A fitted model's guesses for materials that may not exist (not simulated directly).

We ran ML-r2SCAN on Ti10BPb2S4N4 (P-3m1) and found that its Debye temperature θ_D is 483 K. When Ho2Te2S (I222, no. 23) is calculated with ML-r2SCAN, the reflectance in the transparent region below the gap is 0.227. When amorphous Al63Ti23Hf14 oxide is calculated with ML-r2SCAN+rVV10 (remark: a learned potential made the glass), the average cation coordination number is 5.15. When Sc2Ac4Rb3K3Se12 (P-1, no. 2) is calculated with ML-r2SCAN+rVV10, the predicted smallest same-k valence-to-conduction gap with SOC is 2.41 eV. We ran ML-r2SCAN on BaNb2O3(PO4)2 (R-3m) and found that its hole effective mass in the ab plane is 3.05 m_0. We ran ML-r2SCAN on RhPd2CuIn4La2 (P4/nmm, no. 129) and found that its maximum plasma frequency is 4.58 eV. When Cr3Cu2GeF22 (P-4m2) is calculated with ML-HSE06, the optical birefringence is 0.039. When a (110)-oriented Fe8Ti7Hf surface (Fm-3m, no. 225) is calculated with ML-r2SCAN, the mean tensile surface stress (τ_11 + τ_22)/2 is 2.34 N/m.